Estimates for ideal, clean interfaces

With surrogate r²SCAN+rVV10, we obtain for a P63/mmc La (0001)/C2/c Nb2O5 (001) junction (remark: this method failed a lab check: work of separation) a work of separation (WoS) of 2.4 J/m^2.